Surrogate-model predictions

At the surrogate HSE level, an As–W defect pair ($\mathrm{As_{Hf}}$–$\mathrm{W_{Hf}}$) in polar orthorhombic hafnium oxide (space group Pca2$_1$, orthorhombic) shows a pair binding energy (> 0 is attractive) for Fermi level at the conduction band minimum of -1.23 eV.